Estimated by a model fitted to DFT

BeSe(100) (F-43m) covered by Lu2Ti2O7(100) (Fd-3m)
functional: ML-predicted r²SCAN+rVV10
work of interfacial separation: 1.2 J/m²

TaB2(10-11) (P6/mmm) covered by LaMg(110) (Pm-3m)
functional: ML-predicted r²SCAN+rVV10
work of interfacial separation: 2.6 J/m²

Fm-3m Rb2PbCl6(110) on Fm-3m Li2Se(110)
functional: ML-predicted r²SCAN+rVV10
work of interfacial separation: 0.7 J/m²

Pm-3m PrMg(100) on Fd-3m LuIr2(100)
functional: ML-predicted r²SCAN+rVV10
work of interfacial separation: 3.6 J/m²

RuSb2(010) (Pnnm) covered by SrCaSi(101) (Pnma)
functional: ML-predicted r²SCAN+rVV10
work of interfacial separation: 1.6 J/m²

ZnTe(110) (F-43m) covered by Ti3InN(100) (Pm-3m)
functional: ML-predicted r²SCAN+rVV10
remark: this method failed a lab check: work of separation
work of interfacial separation: 1.5 J/m²

SrMg2As2(10-11) (P-3m1) covered by Mo(110) (Im-3m)
functional: ML-predicted r²SCAN+rVV10
remark: this method failed a lab check: work of separation
work of interfacial separation: 1.6 J/m²

Mo2B(101) (I4/mcm) covered by ScB2(0001) (P6/mmm)
functional: ML-predicted r²SCAN+rVV10
work of interfacial separation: 5.7 J/m²